Estimates, from a fitted model

For each compound: ML-estimated Debye temperature [K]; ML-estimated bulk modulus [GPa]; ML-estimated temperature of fusion [kelvin]; ML-estimated coefficient of thermal conductivity [W m⁻¹ K⁻¹]
SiMn3N = 507, 142, 1473, 7.7
CoGaPd₅ = 304, 176, 1398, 38
InNi₀.₃Cu₀.₇Mo₂O₈ = 424, 146, 1292, 2.4
zinc tetraphosphide = 400, 71, 1089, 4.8
Ca₅In₂Sb₅.₇As₀.₃ = 226, 41.9, 1312, 1.1
Ti₂.₄₁Ni₂Sn₀.₅₉ = 357, 149, 1597, 10
Ru₂BrO = 215, 66, 1134, 6.9
ZnPdS₂ (Cmcm) = 264, 64, 1271, 5.5